Q: What does ML-r2SCAN meta-GGA give for amorphous 67.5HfO$_{2}$·20.5La$_{2}$O$_{3}$·12ZrO$_{2}$ (remark: a learned potential made the glass)?
A: The low-frequency dielectric constant is 22.

Task: estimate the ML-r2SCAN meta-GGA result for amorphous Si49Al42Y9 oxynitride with 62% N (remark: a learned potential made the glass).
Answer: low-frequency dielectric constant 10

Q: What does ML-r2SCAN meta-GGA give for amorphous 62.4ZrO$_{2}$·15.6Ta$_{2}$O$_{5}$·22GeO$_{2}$ (remark: a learned potential made the glass)?
A: The low-frequency dielectric constant is 18.

Task: estimate the ML-r2SCAN meta-GGA result for a-Si$_{36}$S$_{64}$ (remark: a learned potential made the glass).
Answer: low-frequency dielectric constant 4.9

Q: What does ML-r2SCAN meta-GGA give for amorphous Zr89Te11 oxide (remark: a learned potential made the glass)?
A: The low-frequency dielectric constant is 23.

Q: What does ML-r2SCAN meta-GGA give for amorphous 54Y$_{2}$O$_{3}$·46Sc$_{2}$O$_{3}$ (remark: a learned potential made the glass)?
A: The low-frequency dielectric constant is 19.

Q: What does ML-r2SCAN meta-GGA give for amorphous Pb53In24Sb16Hf7 oxide (remark: a learned potential made the glass)?
A: The low-frequency dielectric constant is 18.

Q: What does ML-r2SCAN meta-GGA give for amorphous 25Ga$_{2}$O$_{3}$·46.2GeO$_{2}$·28.7ZnO (remark: a learned potential made the glass)?
A: The low-frequency dielectric constant is 10.

Q: What does ML-r2SCAN meta-GGA give for amorphous O57Si43 at 2.982 g/cm³ (remark: a learned potential made the glass)?
A: The low-frequency dielectric constant is 8.

Task: estimate the ML-r2SCAN meta-GGA result for a-As$_{25}$Sb$_{37}$Se$_{38}$ (remark: a learned potential made the glass).
Answer: low-frequency dielectric constant 27

Q: What does ML-r2SCAN meta-GGA give for amorphous Sc58Ba32B10 oxide (remark: a learned potential made the glass)?
A: The low-frequency dielectric constant is 16.

Q: What does ML-r2SCAN meta-GGA give for amorphous 68.5Ga$_{2}$O$_{3}$·11.7In$_{2}$O$_{3}$·19.8WO$_{3}$ (remark: a learned potential made the glass)?
A: The low-frequency dielectric constant is 12.

Q: What does ML-r2SCAN meta-GGA give for amorphous Si33H17N50 at 1.985 g/cm³ (remark: a learned potential made the glass)?
A: The low-frequency dielectric constant is 5.6.

Task: estimate the ML-r2SCAN meta-GGA result for amorphous Zr73Si21B6 oxide (remark: a learned potential made the glass).
Answer: low-frequency dielectric constant 17

Task: estimate the ML-r2SCAN meta-GGA result for amorphous 35.1Ga$_{2}$O$_{3}$·55.4PbO·9.5TiO$_{2}$ (remark: a learned potential made the glass).
Answer: low-frequency dielectric constant 17

Q: What does ML-r2SCAN meta-GGA give for amorphous Y53Se47 (remark: a learned potential made the glass)?
A: The low-frequency dielectric constant is 17.

Q: What does ML-r2SCAN meta-GGA give for amorphous 39.9Al$_{2}$O$_{3}$·37.8GeO$_{2}$·22.4SiO$_{2}$ (remark: a learned potential made the glass)?
A: The low-frequency dielectric constant is 8.

Q: What does ML-r2SCAN meta-GGA give for amorphous 73.4TiO$_{2}$·20.3Nb$_{2}$O$_{5}$·6.3Bi$_{2}$O$_{3}$ (remark: a learned potential made the glass)?
A: The low-frequency dielectric constant is 30.

Task: estimate the ML-r2SCAN meta-GGA result for a-(SnO$_{2}$)$_{0.611}$(Ga$_{2}$O$_{3}$)$_{0.215}$(In$_{2}$O$_{3}$)$_{0.174}$ (remark: a learned potential made the glass).
Answer: low-frequency dielectric constant 14

Task: estimate the ML-r2SCAN meta-GGA result for a-Ga$_{24}$Ag$_{8}$Se$_{68}$ (remark: a learned potential made the glass).
Answer: low-frequency dielectric constant 14

Q: What does ML-r2SCAN meta-GGA give for amorphous Al73Hf19Si8 oxide (remark: a learned potential made the glass)?
A: The low-frequency dielectric constant is 10.

Q: What does ML-r2SCAN meta-GGA give for amorphous 44.9Ta$_{2}$O$_{5}$·36.4Ga$_{2}$O$_{3}$·13.1SnO$_{2}$·5.6Al$_{2}$O$_{3}$ (remark: a learned potential made the glass)?
A: The low-frequency dielectric constant is 14.

Task: estimate the ML-r2SCAN meta-GGA result for a-Zn$_{52}$H$_{48}$ (ρ = 2.170 g/cm³) (remark: a learned potential made the glass).
Answer: low-frequency dielectric constant 15

Q: What does ML-r2SCAN meta-GGA give for amorphous Nb57N43 oxide (remark: a learned potential made the glass)?
A: The low-frequency dielectric constant is 20.

Task: estimate the ML-r2SCAN meta-GGA result for a-Al$_{0.51}$B$_{0.49}$O$_{1.265}$N$_{0.156}$ (remark: a learned potential made the glass).
Answer: low-frequency dielectric constant 6.3

Task: estimate the ML-r2SCAN meta-GGA result for amorphous Ta76Ga11In8Ti5 oxide (remark: a learned potential made the glass).
Answer: low-frequency dielectric constant 17

Task: estimate the ML-r2SCAN meta-GGA result for amorphous 75SiO$_{2}$·13.7B$_{2}$O$_{3}$·5.4Al$_{2}$O$_{3}$·6TiO$_{2}$ (remark: a learned potential made the glass).
Answer: low-frequency dielectric constant 4.1

Task: estimate the ML-r2SCAN meta-GGA result for amorphous 59.2Ta$_{2}$O$_{5}$·33.3SiO$_{2}$·7.5La$_{2}$O$_{3}$ (remark: a learned potential made the glass).
Answer: low-frequency dielectric constant 15

Task: estimate the ML-r2SCAN meta-GGA result for amorphous 36.1Al$_{2}$O$_{3}$·31.9La$_{2}$O$_{3}$·31.9SiO$_{2}$ (remark: a learned potential made the glass).
Answer: low-frequency dielectric constant 14

Task: estimate the ML-r2SCAN meta-GGA result for a-Si$_{0.8}$P$_{0.2}$O$_{0.8}$N$_{0.867}$ (remark: a learned potential made the glass).
Answer: low-frequency dielectric constant 6.3

Task: estimate the ML-r2SCAN meta-GGA result for amorphous La61Ta22Zr9Al8 oxide (remark: a learned potential made the glass).
Answer: low-frequency dielectric constant 23

Task: estimate the ML-r2SCAN meta-GGA result for a-Ge$_{39}$Sb$_{25}$Se$_{36}$ (remark: a learned potential made the glass).
Answer: low-frequency dielectric constant 26